formula & symmetry & functional & phonon band centre [1/cm] \\
\hline
La4In2O9 & P21/c & ML-r2SCAN & 272 \\
BeGeAs2 & Pna21, No. 33 & ML-r2SCAN & 262 \\
YSc7Ni8 & Cmcm & ML-r2SCAN & 163 \\
ScNb2S7 & R-3m, No. 166 & ML-r2SCAN & 227 \\
YbAl2 & Fd-3m & ML-r2SCAN & 186 \\
K6SI4 & P4/mnc, No. 128 & ML-r2SCAN+rVV10 & 92 \\
RuSeS & P63/m, No. 176 & ML-r2SCAN & 249 \\
Na2MnSnS4 & Pmn21, No. 31 & ML-r2SCAN & 190 \\
AgCoBiF6 & P-31c, No. 163 & ML-r2SCAN+U & 210 \\
WRuB & Pnma, No. 62 & ML-r2SCAN & 288 \\
CaTiN2 & Pna21, No. 33 & ML-r2SCAN & 381 \\
TiMo2Sb3Te4 & Fmm2, No. 42 & ML-r2SCAN+rVV10 & 153 \\